Estimates, from a fitted model

# ML-estimated fusion temperature [K]; ML-estimated bulk modulus [GPa]
F: 78.0 4.0
Sm<sub>26</sub>Rh<sub>8</sub>In<sub>9</sub>: 1155 58
Ir<sub>0.9</sub>Fe<sub>0.1</sub>O<sub>2</sub>: 1694 290
Rb<sub>3</sub>DyBr<sub>6</sub>: 1026 13
BSbO4: 1423 80
trigonal Ge(MnO<sub>4</sub>)<sub>2</sub> (P-3m1, trigonal): 749 30
Ir<sub>0.4</sub>Re<sub>0.6</sub>: 2903 370
Cs2CdGeSe4: 1032 18
Li<sub>0.0176</sub>Cu<sub>0.8634</sub>Ga<sub>5.544</sub>Se<sub>7.575</sub>: 1274 47
Pd<sub>6</sub>Si<sub>5</sub>: 1291 170
Er<sub>2</sub>Ba<sub>4</sub>N<sub>6</sub>Zr: 1751 80
Au<sub>2</sub>Se: 951 51
Ag<sub>2</sub>CoSb: 1005 100
Ni<sub>2</sub>Ge: 1310 180
SiIN: 1084 30
AgSb(ZrSe3)2: 1259 43
K<sub>3</sub>Li<sub>3</sub>PAs: 1013 22
Y<sub>0.4</sub>Eu<sub>0.6</sub>Pd<sub>3</sub>S<sub>4</sub>: 1426 110
Na<sub>4</sub>ReP<sub>3</sub>O<sub>13</sub>: 987 45
Bi<sub>2</sub>Pd<sub>3</sub>SSe: 936 72
LiAlS<sub>2</sub>: 1498 50
K<sub>5</sub>GeN<sub>3</sub>: 940 37
CoIrSe<sub>3</sub>: 1267 90
La<sub>2</sub>Ga<sub>17</sub>: 838 71
TiPd<sub>2</sub>: 1728 170
Sm<sub>26</sub>In<sub>9</sub>Cu<sub>8</sub>: 1072 50
Mo3O4: 1675 180
Rb<sub>3</sub>Nd<sub>2</sub>Cl<sub>9</sub>: 956 19
TlAg<sub>3</sub>Se<sub>3</sub>: 771 36
Nd<sub>3</sub>Cr<sub>3</sub>CO<sub>11</sub>: 2162 170
K<sub>0.98</sub>Ba<sub>0.02</sub>: 346 3.3
Rb<sub>3</sub>Ti<sub>2</sub>F<sub>11</sub>: 776 24